# Neural-network predictions (not simulated directly)

We ran ML-r2SCAN on the (100) surface of Mg2GeO4 [Pnma] and found that its ionization energy is 5.96 eV.

We ran ML-r2SCAN on a-Co-Fe-Y (9 at.% Fe and 9 at.% Y, balance Co) (remark: a learned potential made the glass) and found that its energy of formation is 0.04 eV atom⁻¹.

When Sc4Ca3Co2 [P2/m] is calculated with ML-r2SCAN, the compression modulus is 33.3 GPa.

When Ca₂BeCdGe₃As₆ [P2₁] is calculated with ML-r2SCAN, the optical dielectric constant calculated with r2SCAN is 12.1.